Estimates, from a fitted model

For each compound: ML-estimated enthalpy of formation from the elements [eV/atom]; ML-estimated shear modulus [GPa]; ML-estimated volume modulus [GPa]; ML-estimated total thermal conductivity [W/(m K)]
CaErH5: -0.61, 43.3, 62, 3.88
Mo2Se3: -0.63, 36.7, 64, 3.31
CoMoH2O5: -1.52, 24.2, 52, 2.10
Fe3N2: -0.16, 91, 194, 13.0
PrNb2Cd2PO11: -2.68, 46.9, 123, 1.20
Ga4CO4: -1.72, 53, 110, 8.9
Mg3N: -0.48, 33.8, 61, 40.2
Ba6NdCo3Cl21: -2.32, 13.7, 31.5, 0.87
LiPt3: -0.36, 77, 202, 55
K2NaSmCl6: -2.41, 10.1, 19.2, 0.95
Y2NaF7: -4.16, 39.5, 83, 3.05
Cu(AsF6)F: -2.09, 10.6, 13.7, 2.41
K6SrHg3Br14: -1.53, 6.8, 15.4, 0.406
Ru2Tm: -0.34, 49.5, 185, 14.1
Li2ReBr6: -1.04, 8.6, 18.1, 0.92
NbO3: -2.63, 57, 108, 4.03